Machine-learning estimates, not calculations

{"formula": "polar orthorhombic HfO2", "case": "W atom occupying a Hf site beside substitutional La on the Hf sublattice", "xc": "ML-predicted HSE06", "remark": "shallow levels aren't counted", "0/-1 ionization level above the VBM [eV]": 3.69}
{"formula": "beta-Ga2O3", "sg": "C2/m", "case": "Li on the Ga sublattice next to the Ga vacancy", "xc": "ML-estimated HSE06", "remark": "shallow levels aren't counted", "+1/0 charge-state transition energy above the VBM [eV]": 1.45}
{"formula": "wurtzite AlN", "case": "complex of an As_N substitution and an extra, interstitial H atom", "xc": "ML-predicted HSE06", "remark": "shallow levels aren't counted", "thermodynamic +2/+1 level above the valence band [eV]": 0.51}
{"formula": "m-ZrO2", "case": "nearest-neighbour pair of Ga on the Zr sublattice and a single Cu interstitial", "xc": "ML-estimated HSE06", "remark": "shallow levels aren't counted", "thermodynamic charge transition level (+1/0) from the valence band [eV]": 2.72}
{"formula": "theta-Al2O3", "case": "nearest-neighbor pair of a Cu_i interstitial and hafnium in place of one aluminum atom", "xc": "estimated HSE06", "remark": "shallow levels aren't counted", "-1/-2 charge-state transition energy above the VBM [eV]": 6.39}
{"formula": "α-quartz SiO2", "sg": "P3221", "case": "Nb on the Si site next to an O vacancy", "xc": "ML-HSE06", "remark": "shallow levels aren't counted", "transition level for +3/+1 relative to the VBM [eV]": 1.67}